A machine-learned model estimated all of the following values to approximate the stated functional; they are not calculations or measurements. Some random noise has been added.

If ML-predicted r2SCAN+rVV10 is used for S-ended 211 MAX-type Ti2SC(0001) coated with Pd(111), with 11.3 atoms of B per square nanometre at the boundary (remark: this method has passed no lab check, and failed one on pairs that react), the resulting relaxed work of separation is 2.1 J/m².
Evaluating the best-site segregation energy (interface minus semiconductor interior) for the N_i defect where Gd3Si5 meets Si(110) (remark: an idealized interface) with ML-predicted r2SCAN gives -3.1 eV.
Turning to the P_Si substitutional defect at the interface that Si(111) forms with Mo3Si (remark: an idealized interface), the ML-predicted r2SCAN interface segregation energy amounts to -0.50 eV.
For orthorhombic perovskite-type LaScO3(001) coated with Ag(111), with N at an areal density of 5.7 nm^-2 at the boundary (remark: not checked against measurements), the ML-predicted r2SCAN work of separation (relaxed, with the impurity staying on whichever surface gives the lower energy) is 0.7 J/m2.
Property: work of separation (relaxed, with the impurity staying on whichever surface gives the lower energy); system: the interface between Au(111) and lithium niobate-type LiTaO3(10-10) containing S at 4.3 atoms per nm² (remark: this method failed a lab check: a work of adhesion's change between two substrates); ML-predicted r2SCAN+rVV10 value: 0.44 J/m².
What does ML-predicted r2SCAN give for the relaxed adhesion energy (work per area to split the interface, minimized over which surface keeps the impurity) of a film of Tl(0001) on LiTaO3(10-10) (lithium niobate structure) with an amount of F equivalent to 1.56 ML at the interface (remark: not checked against measurements)? 0.7 J/m2.
For Sn(100) on MoB(110) (α-MoB structure) with a sheet density of 5.4e14 Cl atoms per cm² between them (remark: not checked against measurements), ML-predicted r2SCAN gives the impurity-modified work of separation as about 0.4 J/m2.
With the ML-predicted r2SCAN+rVV10 functional, the relaxed work of separation (cost per unit area of detaching the film, with the impurity on the more favourable face) for corundum-type Al2O3(01-12) coated with Ir(111), with Cl at a dose of 6.2e14 cm^-2 at the boundary (remark: this method failed a lab check: a work of adhesion's change between two substrates) works out to 0.7 J/m².
We report the ML-predicted HSE06 incremental binding energy (separate cluster and interstitial minus the combined complex, all neutral) for the vacancy-centred Sn4V cluster in Ge with N at an interstitial site attached as 3.1 eV.
For the nearest-neighbour pair of a vacancy on the S sublattice and substitutional Ru on the Mo site in monolayer MoS2, the binding energy (neutral pair relative to its separate neutral parts, positive if bound) expected from ML-predicted HSE06 is 1.86 eV.
